Surrogate-model predictions

IrSi(101) [Pnma]/Os(10-11) [P6_3/mmc] junction by estimated r²SCAN+rVV10 -> W_sep 5.04 J/m2
C2/m Pt3Si(11-1) on P4/nmm SrHCl(001) by estimated r²SCAN+rVV10 (remark: this method failed a lab check: work of separation) -> W_sep 0.55 J/m2